Machine-learning estimates, not calculations

rock-salt MgO, Be at a Mg site paired with In in place of one Mg atom
functional: surrogate HSE06
binding energy with the Fermi level at mid-gap: 0.19 eV

4H-SiC (P63mc), nearest-neighbour pair of the O_i defect and F substituting for Si
functional: estimated HSE06
binding energy (positive if they attract) (F_Si(-1) + O_i(0) → F_Si–O_i(-1)): 3.73 eV

diamond, -1 state of Cu_int
functional: estimated r2SCAN
migration barrier: 1.61 eV

wurtzite BeO (P63mc), Ni_i defect in the first coordination shell of substitutional B on the Be site
functional: estimated HSE06
Fermi-level-dependent binding energy at mid-gap: 0.63 eV

InGaZnO4 (P2/m), nearest-neighbour configuration of the Ca_Ga substitutional defect and the Mg_Zn substitutional defect, an ordered alloy
functional: surrogate HSE06
remark: shallow levels aren't counted
0/-1 thermodynamic level below the CBM: 2.45 eV

beta-Ga2O3 (C2/m), complex of As on the O sublattice and a single Al atom replacing Ga at nearest-neighbour separation
functional: ML-estimated HSE06
reaction energy gain for Al_Ga(0) + As_O(-1) → Al_Ga–As_O(-1): -0.18 eV

m-HfO2, Na_Hf-O_i pair
functional: ML-estimated HSE06
remark: shallow levels aren't counted
transition level below conduction band (-3/-5): 2.49 eV

α-quartz SiO2, C on O's site next to Ga on O's site
functional: ML-predicted HSE06
binding energy of the complex formed via C_O(0) + Ga_O(+1) → C_O–Ga_O(+1): 3.54 eV

zinc-blende ZnSe, Be on the Zn site paired with a Zn vacancy carrying total charge -2
functional: ML-predicted HSE06
long-range migration barrier: 1.49 eV

cubic In2O3, substitutional carbon on the oxygen sublattice paired with a chromium interstitial
functional: estimated HSE06
pair binding energy (C_O(+2) + Cr_i(0) + 2 e⁻ → C_O–Cr_i(0)): 1.73 eV

2H-WSe2 (P63/mmc), one Ba atom in place of a host W atom and a vacancy left by a missing Se atom side by side
functional: ML-predicted HSE06
remark: shallow levels aren't counted
transition level below conduction band (0/-1): 0.67 eV

zinc-blende InP, Ca on In's site next to Ti on In's site
functional: ML-HSE06
pair binding energy at total charge 0: 0.39 eV

diamond-cubic Ge (Fd-3m), Be_Ge-Te_Ge pair
functional: surrogate HSE06
binding energy when E_F lies at mid-gap: 1.35 eV

β-Si3N4, nearest-neighbour configuration of one Li atom in an interstitial position and a single Mn atom replacing Si
functional: surrogate HSE06
remark: shallow levels aren't counted
-1/-2 transition level relative to the CBM (downward): 0.15 eV

alpha-quartz GeO$_{2}$ (P3$_{1}$21), defect pair of interstitial Ge and vanadium in an interstitial position
functional: ML-estimated HSE06
complex binding energy (neutral pair from neutral constituents, positive means attraction): 1.75 eV

bulk hexagonal BN, In on B's site next to Sc on B's site
functional: estimated HSE06
binding energy of the +1 complex: 0.73 eV